Predictions of a model fitted to DFT (not calculations):

With ML-r2SCAN meta-GGA, we obtain for Al2Au7Ge2Mg17 (No. 63) a bulk resistivity × electron mean free path of 24.2 ×10⁻¹⁶ Ω m².
Calculations on Sr2Ni3PdSi4 (P-4m2) with ML-r2SCAN meta-GGA yield a bulk resistivity × electron mean free path of 12.3 ×10⁻¹⁶ Ω m².
Calculations on NPtTa3 (No. 63) with ML-r2SCAN meta-GGA yield a bulk resistivity × electron mean free path of 15.6 ×10⁻¹⁶ Ω m².
With ML-r²SCAN+U, we obtain for Ba3CoIr2NiO12Ru (No. 164) a bulk resistivity × electron mean free path of 134 ×10⁻¹⁶ Ω m².
With ML-r2SCAN meta-GGA, we obtain for MgPd9Sc2 (No. 81) a bulk resistivity × electron mean free path of 12.1 ×10⁻¹⁶ Ω m².
Calculations on Mn3Rh2Ru4Ti3 (No. 160) with ML-r2SCAN meta-GGA yield a bulk resistivity × electron mean free path of 19.2 ×10⁻¹⁶ Ω m².
Calculations on AuCuNbTa (No. 47) with ML-r2SCAN meta-GGA yield a bulk resistivity × electron mean free path of 8.5 ×10⁻¹⁶ Ω m².
Calculations on In6PtAs2 (P-62m) with ML-r2SCAN meta-GGA yield a bulk resistivity × electron mean free path of 17.1 ×10⁻¹⁶ Ω m².
Calculations on BiCu6O15PtV (No. 69) with ML-r2SCAN meta-GGA yield a bulk resistivity × electron mean free path of 58.1 ×10⁻¹⁶ Ω m².
Calculations on Ga4Ti3 (No. 148) with ML-r2SCAN meta-GGA yield a bulk resistivity × electron mean free path of 20.7 ×10⁻¹⁶ Ω m².
Calculations on CeRbSe4Zn (No. 11) with ML-r²SCAN+rVV10 yield a bulk resistivity × electron mean free path of 58.7 ×10⁻¹⁶ Ω m².
Calculations on CaMgNi (No. 62) with ML-r2SCAN meta-GGA yield a bulk resistivity × electron mean free path of 16.9 ×10⁻¹⁶ Ω m².
With ML-r2SCAN meta-GGA, we obtain for CLa4Mo (No. 15) a bulk resistivity × electron mean free path of 33.1 ×10⁻¹⁶ Ω m².
With ML-r2SCAN meta-GGA, we obtain for MgSnY (No. 62) a bulk resistivity × electron mean free path of 27.1 ×10⁻¹⁶ Ω m².
With ML-r²SCAN+U, we obtain for Ba4La4Y6Sb10O5 (P63/mmc) a bulk resistivity × electron mean free path of 147 ×10⁻¹⁶ Ω m².
With ML-r2SCAN meta-GGA, we obtain for Cu6P2Y (No. 123) a bulk resistivity × electron mean free path of 14.2 ×10⁻¹⁶ Ω m².